Estimated by a model fitted to DFT

At the ML-r2SCAN+rVV10 level, Cu(110) [Fm-3m] on top of YIr2(110) [Fd-3m] shows a work of separation of 3.61 J/m². According to ML-r2SCAN+rVV10, CuAu(101) on V2O5(001) (shcherbinaite structure) (remark: this method failed a lab check: a work of adhesion's change between two substrates) has a work of separation of 0.67 J/m². At the ML-r2SCAN+rVV10 level, ThRh3(100) [Pm-3m] on top of MgCu2(111) [Fd-3m] shows a work of separation of 3.89 J/m². At the ML-r2SCAN+rVV10 level, Fm-3m Tl2PtCl6(100) on Fm-3m CaO(100) shows a work of separation of 0.36 J/m². At the ML-r2SCAN+rVV10 level, Au(110) [Fm-3m] on top of B6As(10-11) [R-3m] (remark: this method failed a lab check: work of separation) shows a work of separation of 2.44 J/m². At the ML-r2SCAN+rVV10 level, CoGe(100) [C2/m] on top of NbSb2(20-1) [C2/m] shows a work of separation of 1.94 J/m². At the ML-r2SCAN+rVV10 level, FeB(001) [Pnma] on top of TiSi2(010) [Cmcm] shows a work of separation of 3.55 J/m². According to ML-r2SCAN+rVV10, Fm-3m PbSe(110) on F-43m BAs(110) has a work of separation of 0.46 J/m². At the ML-r2SCAN+rVV10 level, CuPd(110) on top of Cu2O(111) (remark: this method failed a lab check: a work of adhesion's change between two substrates) shows a work of separation of 2.17 J/m². According to ML-r2SCAN+rVV10, R-3 Mo3Te4(10-11) on R-3c RhF3(01-12) (remark: this method failed a lab check: work of separation) has a work of separation of 1.11 J/m². According to ML-r2SCAN+rVV10, Ge(110) [Fd-3m] on top of HgCdTe2(100) [P-4m2] [zincblende (110)] has a work of separation of 1.02 J/m². According to ML-r2SCAN+rVV10, V(110) on NiGe(210) (MnP structure) (remark: this method has passed no lab check, and failed one on pairs that react) has a work of separation of 3.84 J/m². At the ML-r2SCAN+rVV10 level, Pm-3m HoRh(110) on Pm-3m KZnF3(110) (remark: this method failed a lab check: work of separation) shows a work of separation of 1.7 J/m². At the ML-r2SCAN+rVV10 level, Ba2TiO4(010) [P2_1/c] on top of BaTiO3(100) [P4mm] shows a work of separation of 1.24 J/m². At the ML-r2SCAN+rVV10 level, Ag(111) [Fm-3m] on top of WSi2(110) [I4/mmm] shows a work of separation of 2.3 J/m². At the ML-r2SCAN+rVV10 level, Li(110) [Im-3m] on top of SnO2(101) [P4_2/mnm] (remark: this method failed a lab check: work of separation) shows a work of separation of 3.47 J/m². At the ML-r2SCAN+rVV10 level, Ru(0001) [P6_3/mmc] on top of KZnF3(110) [Pm-3m] (remark: this method failed a lab check: work of separation) shows a work of separation of 0.85 J/m². At the ML-r2SCAN+rVV10 level, BaAu2P4(001) [Fddd] on top of Th3N4(0001) [R-3m] shows a work of separation of 1.3 J/m². According to ML-r2SCAN+rVV10, Pm-3m TiRu(110) on P2/c InNbO4(110) (remark: this method failed a lab check: work of separation) has a work of separation of 2.68 J/m². According to ML-r2SCAN+rVV10, Lu2Si2O7(110) [C2/m] on top of BN(0001) [P6_3/mmc] has a work of separation of 0.33 J/m². According to ML-r2SCAN+rVV10, Cmcm Nb2B3(010) on Pmmn Ag3Sn(001) has a work of separation of 3.03 J/m². At the ML-r2SCAN+rVV10 level, Cu3Au(110) [Pm-3m] on top of MgSiN2(010) [Pna2_1] (remark: this method failed a lab check: work of separation) shows a work of separation of 1.58 J/m². According to ML-r2SCAN+rVV10, PdSb2(100) [Pa-3] on top of CaO2(001) [I4/mmm] (remark: this method failed a lab check: work of separation) has a work of separation of 1.14 J/m². According to ML-r2SCAN+rVV10, NbGe2(0001) [P6_222] on top of YPd3(111) [Pm-3m] has a work of separation of 3.09 J/m². At the ML-r2SCAN+rVV10 level, PrOCl(001) [P4/nmm] on top of BaSnO3(100) [Pm-3m] shows a work of separation of 0.66 J/m². At the ML-r2SCAN+rVV10 level, AlB2(10-12) [P6/mmm] on top of GaTe(20-1) [C2/m] (remark: this method failed a lab check: work of separation) shows a work of separation of 0.32 J/m². At the ML-r2SCAN+rVV10 level, ZnO(11-20) [P6_3mc] on top of Sm2O2S(01-11) [P-3m1] shows a work of separation of 1.28 J/m². At the ML-r2SCAN+rVV10 level, Pnma Cr3C(010) on R-3m NaHF2(01-12) (remark: this method failed a lab check: work of separation) shows a work of separation of 0.83 J/m². According to ML-r2SCAN+rVV10, TaS3(10-2) [P2_1/m] on top of V3Sb(110) [Pm-3n] has a work of separation of 3.74 J/m². According to ML-r2SCAN+rVV10, Au(111) [Fm-3m] on top of Ba2TiSi2O8(110) [P4bm] (remark: this method failed a lab check: work of separation) has a work of separation of 1.07 J/m². According to ML-r2SCAN+rVV10, Pt(100) [Fm-3m] on top of Sb2Te(0001) [P-3m1] has a work of separation of 2.5 J/m². According to ML-r2SCAN+rVV10, HfTe5(021) [Cmcm] on top of RhSi(110) [P2_13] has a work of separation of 0.97 J/m².